Estimates, from a fitted model

For each compound: ML-estimated volume modulus [gigapascals]; ML-estimated thermal conductivity κ [W/(m K)]; ML-estimated volume per atom [Å³]
BaGeO5Si is 90 2.6 14.0
NaN is 32 9 14.6
Br9C2I6In2Rb3 is 9 0.37 38
KCr(SiO3)2 (C2/c) is 110 4.4 11.8
HfTa2 is 150 19 19.7
Ga3Si is 65 36 19.2
Fe3Cu is 130 39 12.1
MoO4Sn is 200 7.5 11.6
P0.95Ge0.05 is 27 6.6 22
Zn2V2O6.97Se0.03 is 62 2.3 12.8
hexagonal Ru3S8Zn2 (P6_3mc) is 100 4.8 17.2
C2EuI2Se2 is 16 1.4 30
In0.33Zr0.67F3.5 is 57 2.1 13.9
Ge0.03Pb0.89Se0.97S0.11 is 45 0.77 28
HfTiZnZr is 100 16 19.3
Yb2Ge3Mo2W3O19 is 150 4.1 11.9